formula	symmetry	system	method	remark	transition level above valence band (0/-1) [eV]
BaSbO2Cl	Cmcm	Ge incorporated on the O sublattice (Ge_O)	ML-DD-RSH-CAM	further charges may be stable	3.1
La3Mo4O16F	P-1	interstitial H	ML-HSE	further charges may be stable	4.7